Output of a DFT surrogate for known or invented materials.

According to ML-r²SCAN, Si2Ge6Pd3Au (space group Amm2) has an estimated band gap of 0.0 eV.

According to ML-r²SCAN, Bi3CdPt3Mg2Be3 (space group I-4m2) has an estimated band gap of 0.0 eV.

According to ML-r²SCAN+rVV10, RbTmCdTe3 (space group Cmcm) (remark: 4f levels left out) has an estimated band gap of 1.9 eV.

At the ML-r²SCAN+rVV10 level, VCs2PoSe2 (space group C2/m) shows an estimated band gap of 0.9 eV.

According to ML-r²SCAN, palladium gold germanide (Pd4Au3Ge) (space group I4/mmm) has an estimated band gap of 0.0 eV.

According to ML-r²SCAN, intermetallic LaPt2Ga5 (space group P4_2/mnm) has an estimated band gap of 0.0 eV.

At the ML-r²SCAN level, CaCu6Mg5 (space group Cmmm) shows an estimated band gap of 0.0 eV.

According to ML-r²SCAN+rVV10, LiTiO5As (space group P2_1/c) has an estimated band gap of 3.7 eV.